Predictions of a model fitted to DFT for possibly hypothetical materials

Calculations on trigonal SrMgNiF6 in P-31c with ML-r²SCAN+U yield an elastic tensor component C33 of 86 GPa.
Calculations on Ba3LaBi3 in Cmce with ML-r²SCAN + SOC yield a r²SCAN energy gap with spin-orbit interaction of 0.36 eV.